Estimated by a model fitted to DFT

Formula, Method, W_sep [J/m^2]
cubic BN(111)B on top of hexagonal MgMoN2(10-10), ML-predicted r2SCAN+rVV10, 1.9
Fd-3m YRh2(110) on Cmcm ZrSi2(021), ML-predicted r2SCAN+rVV10, 3.8